In place of calculations or measurements, all entries below give a machine-learned model's estimate of what the named method would yield. Some random noise has been added.

In the estimated HSE06 description of the vacancy-centred Bi2Be2V cluster in silicon (remark: all defects neutral), the cumulative binding energy is about 7.12 eV.
The short answer is that the estimated r2SCAN segregation energy (negative when the best interface site is more stable than a site inside the semiconductor) for the Cu_i defect located at the Si(110)/Y boundary (remark: an idealized interface) is -1.88 eV.
Estimated HSE06 total cluster binding energy for the SB3V cluster in silicon (remark: all defects neutral): about 5.2 eV.
If estimated r2SCAN is used for the Bi-on-Si substitution at the junction of Zr5Si3 (Mn5Si3 type) and Si(111) (remark: an idealized interface), the resulting segregation energy (dopant energy at the best interface site minus that inside the semiconductor) is -0.5 eV.
With exchange and correlation described by estimated HSE06, the pairwise binding energy for a defect pair in zinc-blende InP with one N atom in an interstitial position next to Sb at a site normally held by P (remark: all defects neutral) is 0.66 eV.
The entry for the nearest-neighbour configuration of La substituting for Si and Ru at an interstitial site in SiGe, ordered as zinc blende (the real alloy is random) (remark: all defects neutral) records the estimated HSE06 defect-defect binding energy as 2.01 eV.
The neutral-pair binding energy (positive when the pair is more stable than its separate neutral parts) that estimated HSE06 assigns to Si on the O sublattice next to a single Ru interstitial in SnO2 (P42/mnm) is about 2.7 eV.
Estimated r2SCAN+rVV10 predicts the work of adhesion (energy per area to part the interface into relaxed surfaces, leaving the impurity where the energy is lower) for an overlayer of Sn(100) on CoSi2(110) (fluorite structure) with 1.0e15 atoms/cm² of F at the buried interface (remark: this method has passed no lab check, and failed one on pairs that react) to be 0.5 J/m2.
Applied to F occupying one Si site directly beside one W atom in an interstitial position in SiGe, ordered as zinc blende (the real alloy is random) (remark: all defects neutral), estimated HSE06 gives the defect-pair binding energy as 2.5 eV.
